Machine-learning estimates for materials that may not exist

With ML-r2SCAN, we obtain for Ti3Hf2B6 [Cmmm] a reflectance (550 nm) of 45 %.
With ML-r2SCAN, we obtain for trigonal Au3PtZr2 [P3, trigonal] a net magnetic moment of 0.00 μB/atom.
With ML-r2SCAN with HSE06 band edges, we obtain for the PtTe/Ge(111) interface (remark: this method failed a lab check) a hole barrier of 0.0 eV.
With ML-r2SCAN+rVV10, we obtain for trigonal ScCdAgCl6 [P-31c, trigonal] an electron mass (along c) of 4 m_e.
Calculations on tetragonal Sr2TePt3Bi4 [P-4m2, tetragonal] with ML-r2SCAN+rVV10 yield a plasmonic quality −ε1/ε2 at 633 nm of 0.1.
With ML-r2SCAN+rVV10 shifted to the HSE06 gap, we obtain for monoclinic C7H7AgO3S [P21/c, monoclinic] an efficiency of an ideal solar cell 0.5 μm thick by direct absorption of 0 %.
Calculations on rhombohedral CaHfAl2O6 [R-3c, rhombohedral] with ML-r2SCAN yield a mean phonon frequency of 412 cm-1.
Calculations on GaTiCo3Se8 [R3m] with ML-r2SCAN shifted to the HSE06 gap yield a direct absorption at 589 nm of 36 per μm.
With ML-r2SCAN, we obtain for tetragonal Si2AgZn9 [P4/mmm, tetragonal] a hydrostatic bulk modulus of 92 GPa.
Calculations on rhombohedral LaBaPTe [R3m, rhombohedral] with ML-r2SCAN+rVV10 yield a predicted gap slope with log volume of 2.2 eV.
With ML-r2SCAN with spin–orbit coupling, we obtain for monoclinic C8H7N3S [P21/c, monoclinic] a r2SCAN gap with the coupling of 2.8 eV.
Calculations on non-crystalline ZnO-Ta2O5-SnO2 (molar ratio 69.7:12.4:18) with ML-r2SCAN with HSE06's shift (remark: a learned potential made the glass; this method failed a lab check) yield a refractive index at 633 nm of 2.05.
With ML-r2SCAN, we obtain for orthorhombic Mo8TaTi3 [Immm, orthorhombic] a states at Fermi level of 0.6 per eV per atom.
With ML-r2SCAN, we obtain for K2SO4 [Pnma] a predicted band gap with spin-orbit coupling of 6.3 eV.
Calculations on orthorhombic RuCrAs [Pnma, orthorhombic] with ML-r2SCAN yield a wavelength (dip in reflectance) of 490 nm.
With ML-r2SCAN, we obtain for Hf4PdCu [Cmmm] a Poisson ratio of 0.31.